Estimates, from a fitted model

KP2H2C3F4 has an ML-estimated Debye temperature θ_D that is 140 kelvin.